We used a machine-learned model to estimate what the named method would give for every value below; these are not calculations or measurements. Some random noise has been added.

Next is an interstitial Zr atom at the buried interface of SixGe1−xO2 (x = 0.7)-covered Si(100) (remark: an idealized interface; a learned potential made the glass), where ML-r²SCAN puts the interfacial segregation energy (energy at the preferred interface site, taking the semiconductor interior as zero) at -2.51 eV.
Modelling an extra B atom between lattice sites at the interface of Si(100) with an overlayer of Ta0.6Si0.4O2.3 (remark: an idealized interface; a learned potential made the glass) with ML-r²SCAN, one finds that the segregation energy per atom (most stable interface position minus a position inside the semiconductor) is -1.4 eV.
ML-r2SCAN+rVV10 puts the work of separation for Ni(111) deposited over an amount of B equivalent to 0.14 ML on Ti-terminated Ti3AlC2(0001) (312 MAX structure) (remark: this method has passed no lab check, and failed one on pairs that react) at 5.1 J/m2.
The ML-r2SCAN+rVV10 prediction for the relaxed adhesion energy (work per area to split the interface, minimized over which surface keeps the impurity) of a layer of Na(110) on a substrate of Ru-terminated RuSi(111) (caesium chloride structure) with 8.2 atoms/nm² of B sandwiched between them (remark: this method has passed no lab check, and failed one on pairs that react) is 1.6 J/m2.
In the case of C on P's site next to interstitial Pd in zinc-blende InP (F-43m), the association energy (positive means attraction) for neutral pair from neutral constituents from ML-HSE is 0.9 eV.
Using ML-r2SCAN+rVV10, we find that the relaxed adhesion energy (work per area to split the interface, minimized over which surface keeps the impurity) for an overlayer of Sn(100) on B-terminated ScB2(11-21) (aluminium diboride structure) with 1.4e15 atoms/cm² of Cr at the buried interface (remark: this method has passed no lab check, and failed one on pairs that react) is about 3.6 J/m2.
Here the segregation energy (negative when the best interface site is more stable than a site inside the semiconductor) for Mo at an interstitial site at the interface of Pd on Ge(100) (remark: an idealized interface) is given by ML-r²SCAN as -2.36 eV.
Our ML-HSE estimate of the total binding energy (fully separated minus clustered, neutral charge states throughout) for a complex of one vacancy and one Be and two Te on adjoining lattice sites in diamond cubic silicon is 7.19 eV.
The ML-HSE data give the E$_b$ (neutral defects, energy released on pairing) for the (N$_{Ge}$–Ta$_{Ge}$) defect complex in diamond-cubic germanium as about 2.4 eV.
In the case of a single Ge atom replacing Si sitting between the TiB film and the Si(110) surface (remark: an idealized interface), the energy of segregation (dopant at the optimal interface site minus dopant in the semiconductor) from ML-r²SCAN is -0.3 eV.
Evaluating the complex binding energy (neutral pair from neutral constituents, positive = bound) for the complex formed by an oxygen-site vacancy and a rhenium dopant on a tin site in rutile stannic oxide (P42/mnm, no. 136) with ML-HSE gives about 0.89 eV.
Evaluating the relaxed work of separation (cost per unit area of detaching the film, with the impurity on the more favourable face) for Cd(0001) in contact with CaO(110) (rock salt structure) across an interface containing 2.7e14 B atoms per square centimetre (remark: this method failed a lab check: a work of adhesion's change between two substrates) with ML-r2SCAN+rVV10 gives 1.26 J/m2.
Turning to Mg(0001) deposited over Mn impurities at 9.2e14 cm⁻² on HfO2(-111) (baddeleyite structure) (remark: not checked against measurements), the ML-r²SCAN relaxed interfacial work of separation amounts to about 1.09 J/m2.
In ML-r²SCAN, the segregation energy per atom (most stable interface position minus a position inside the semiconductor) associated with an interstitial Zr atom located at the Ge(100)/Er3Si5 boundary (remark: an idealized interface) is -1.5 eV.
